compound	space group	method	ρλ product along the best axis [×10⁻¹⁶ Ω m²]
Zr3Mn2Fe4Si4Ge2	I4/mmm	ML-r2SCAN meta-GGA	22.7
NBaAu$_{2}$	P4/mmm	ML-r2SCAN meta-GGA	14.2
Zr$_{6}$GeP$_{2}$	P-62m	ML-r2SCAN meta-GGA	32.8
Ru$_{3}$Mg$_{5}$	P4/mmm	ML-r2SCAN meta-GGA	12.1